Learned estimates of DFT results for real and hypothetical materials (not simulated directly).

At the ML-r2SCAN meta-GGA level, KLi4VAgB4O12 in Cc (at 300 K) shows a lattice thermal conductivity κl in the absence of isotopic disorder of 1.42 W/(m·K).
At the ML-r2SCAN meta-GGA level, layered perovskite BaLa2In2O7 shows an average lattice thermal conductivity κL at 300 K without isotope scattering (Boltzmann transport equation, r2SCAN) of 2.30 W/(m·K).
At the ML-r2SCAN meta-GGA level, Ba1 Ge1 O6 Sr2 in Cmc21 (evaluated at temperature T = 300 K) shows a lattice thermal conductivity κl in the absence of isotopic disorder of 1.41 W/(m·K).
According to ML-r²SCAN+rVV10, In2 Mg1 S4 in P-3m1 has an average lattice thermal conductivity κL at 300 K without isotope scattering (Boltzmann transport equation, r2SCAN) of 9.0 W/(m·K).
According to ML-r2SCAN meta-GGA, Ba1 O4 Tm2 in P-6 has an average lattice thermal conductivity κL at 300 K without isotope scattering (Boltzmann transport equation, r2SCAN) of 5.8 W/(m·K).
According to ML-r²SCAN+rVV10, K2 Np1 Pu1 S4 in P2/m (evaluated at temperature T = 300 K) has a lattice thermal conductivity κl in the absence of isotopic disorder of 3.8 W/(m·K).
According to ML-r2SCAN meta-GGA, Ca1 Mg2 O8 P2 in P-3 (evaluated at temperature T = 300 K) has a lattice thermal conductivity κl in the absence of isotopic disorder of 2.93 W/(m·K).
At the ML-r2SCAN meta-GGA level, Bi1 Ca1 O6 Sr1 Tb1 in P-1 (temperature: 300) shows an average lattice thermal conductivity κL at 300 K without isotope scattering (Boltzmann transport equation, r2SCAN) of 1.96 W/(m·K).
At the ML-r2SCAN meta-GGA level, B2 Hf1 O6 Sn1 in P-1 shows an average lattice thermal conductivity κL at 300 K without isotope scattering (Boltzmann transport equation, r2SCAN) of 2.16 W/(m·K).
At the ML-r2SCAN meta-GGA level, Cu2 K4 S1 Te2 in C2/c (evaluated at temperature T = 300 K) shows a lattice thermal conductivity κl in the absence of isotopic disorder of 0.74 W/(m·K).
According to ML-r2SCAN meta-GGA, Ag2 In1 O4 in C2/c (evaluated at temperature T = 300 K) has a lattice thermal conductivity κl in the absence of isotopic disorder of 9.1 W/(m·K).
At the ML-r2SCAN meta-GGA level, Al10 Cd4 Mg6 O25 in P21/c (evaluated at temperature T = 300 K) shows a lattice thermal conductivity κl in the absence of isotopic disorder of 5.5 W/(m·K).
At the ML-r2SCAN meta-GGA level, F1 Na5 Nd4 O16 Ti4 in I-4 (evaluated at temperature T = 300 K) shows a lattice thermal conductivity κl in the absence of isotopic disorder of 1.55 W/(m·K).
According to ML-r2SCAN meta-GGA, Ag2 Cs6 O12 Rb4 Ti3 in R3 (evaluated at temperature T = 300 K) has a lattice thermal conductivity κl in the absence of isotopic disorder of 0.47 W/(m·K).
At the ML-r2SCAN meta-GGA level, Al1 In1 S2 Te1 in Cc (temperature: 300) shows an average lattice thermal conductivity κL at 300 K without isotope scattering (Boltzmann transport equation, r2SCAN) of 3.20 W/(m·K).
At the ML-r2SCAN meta-GGA level, Al1 Ga1 N4 Sc2 in Pna21 shows an average lattice thermal conductivity κL at 300 K without isotope scattering (Boltzmann transport equation, r2SCAN) of 29.9 W/(m·K).
According to ML-r2SCAN meta-GGA, Fe6Ta4O19 in P-3m1 (at 300 K) has a lattice thermal conductivity κl in the absence of isotopic disorder of 3.3 W/(m·K).
According to ML-r2SCAN meta-GGA, Hf1 O6 Te2 in Pa-3 (evaluated at temperature T = 300 K) has a lattice thermal conductivity κl in the absence of isotopic disorder of 0.95 W/(m·K).
According to ML-r2SCAN meta-GGA, F2 Se1 Zr1 in P-1 (evaluated at temperature T = 300 K) has a lattice thermal conductivity κl in the absence of isotopic disorder of 3.8 W/(m·K).
At the ML-r2SCAN meta-GGA level, Cu1 Ge1 Se7 Y3 in P63 (evaluated at temperature T = 300 K) shows a lattice thermal conductivity κl in the absence of isotopic disorder of 1.20 W/(m·K).
According to ML-r2SCAN meta-GGA, Ag1 Cu1 Ge1 Hg1 S4 in I-4 has an average lattice thermal conductivity κL at 300 K without isotope scattering (Boltzmann transport equation, r2SCAN) of 0.76 W/(m·K).
At the ML-r2SCAN meta-GGA level, S3 Y2 in Fddd (temperature: 300) shows an average lattice thermal conductivity κL at 300 K without isotope scattering (Boltzmann transport equation, r2SCAN) of 4.6 W/(m·K).
According to ML-r2SCAN meta-GGA, O3 Pt1 Zn1 in R-3 (evaluated at temperature T = 300 K) has a lattice thermal conductivity κl in the absence of isotopic disorder of 12.0 W/(m·K).
At the ML-r²SCAN+rVV10 level, Mg1 S4 Te1 in Pmm2 (evaluated at temperature T = 300 K) shows a lattice thermal conductivity κl in the absence of isotopic disorder of 4.4 W/(m·K).
According to ML-r²SCAN+U, O5 Te1 V1 in Pnma (evaluated at temperature T = 300 K) has a lattice thermal conductivity κl in the absence of isotopic disorder of 4.3 W/(m·K).
According to ML-r2SCAN meta-GGA, O4 P2 Sn1 in P21/c (evaluated at temperature T = 300 K) has a lattice thermal conductivity κl in the absence of isotopic disorder of 1.09 W/(m·K).
At the ML-r²SCAN+rVV10 level, Cd3SiGe2Au6N12 in R-3 (temperature: 300) shows an average lattice thermal conductivity κL at 300 K without isotope scattering (Boltzmann transport equation, r2SCAN) of 5.9 W/(m·K).
At the ML-r2SCAN meta-GGA level, Cd1 O6 Rb2 Se2 in R-3m (evaluated at temperature T = 300 K) shows a lattice thermal conductivity κl in the absence of isotopic disorder of 1.42 W/(m·K).
According to ML-r2SCAN meta-GGA, Ca7 Hf7 Mg1 N16 Ti1 in Pnma (evaluated at temperature T = 300 K) has a lattice thermal conductivity κl in the absence of isotopic disorder of 5.5 W/(m·K).
According to ML-r²SCAN+rVV10, In1 Na5 Te3 in Pnma (evaluated at temperature T = 300 K) has a lattice thermal conductivity κl in the absence of isotopic disorder of 0.51 W/(m·K).
At the ML-r²SCAN+rVV10 level, BaLi2SiSe3S in P1 (at 300 K) shows a lattice thermal conductivity κl in the absence of isotopic disorder of 1.53 W/(m·K).
At the ML-r²SCAN+rVV10 level, P2Te3 in C2/m (at 300 K) shows a lattice thermal conductivity κl in the absence of isotopic disorder of 1.46 W/(m·K).